Read every value below as a machine-learned estimate of what the stated method would give, not as a calculation or measurement. Some random noise has been added.

If you need the relaxed separation energy per unit area for the Sb(0001)-on-matlockite-type LaOBr(001) interface carrying S at 0.89 monolayer coverage (remark: this method failed a lab check: a work of adhesion's change between two substrates), ML-predicted r2SCAN+rVV10 gives 0.4 J/m2.
According to ML-predicted r2SCAN, the segregation energy per dopant atom for a single Te atom replacing Si located at the Si(001)/ZrOs (relaxed from COD 1523503) boundary (remark: an idealized interface) equals about -2.3 eV.
Within the ML-predicted HSE06 approximation, the pairing energy (isolated neutral defects minus neutral pair, positive if bound) for the nearest-neighbour pair of an interstitial Mn atom and Nb substituting for Si in SiGe, ordered as zinc blende (the real alloy is random) takes the value 1.8 eV.
For Sb occupying one Si site placed at the Hf2Au-on-Si(110) interface (remark: an idealized interface), we find the ML-predicted r2SCAN segregation energy (best interface site versus semiconductor bulk, negative values favour pile-up) to be -1.5 eV.
The separation energy per unit area (after relaxation, impurity kept on the side that minimizes the energy) obtained with ML-predicted r2SCAN+rVV10 for the Re(0001)/zircon-type YVO4(100) boundary decorated with 1.3e15 atoms/cm² of F (remark: this method failed a lab check: a work of adhesion's change between two substrates) is 0.3 J/m².
The ML-predicted r2SCAN+rVV10 number for the relaxed work of separation of Cu(111) deposited over S impurities at 1.3e15 cm⁻² on rock salt-type TiN(110) (remark: this method has passed no lab check, and failed one on pairs that react) is 1.3 J/m2.
Modelling an interface between Ti2In5 and SiGe(001) containing the Mg_Si substitutional defect (remark: an idealized interface) with ML-predicted r2SCAN, one finds that the best-site segregation energy is -2.1 eV.
With ML-predicted HSE06, the binding energy (energy released when two neutral defects form a neutral pair) for the Ni interstitial and the Co_Zn substitutional defect on neighbouring sites in ZnO is about 1.54 eV.
According to ML-predicted r2SCAN, the interfacial segregation energy (energy at the preferred interface site, taking the semiconductor interior as zero) for Ni at an interstitial site sitting between the Mo film and the Ge(111) surface (remark: an idealized interface) equals -1.75 eV.
For the Au-on-Zr substitution and the W interstitial on neighbouring sites in zircon, ZrSiO4, the ML-predicted HSE06 binding energy (neutral pair relative to its separate neutral parts, positive if bound) is about 7.8 eV.
ML-predicted r2SCAN dopant segregation energy (best interface site relative to the semiconductor interior, negative if the interface is preferred) for a single Ga atom replacing Ge at the Y3Si5/Ge(001) interface (remark: an idealized interface): about -0.54 eV.
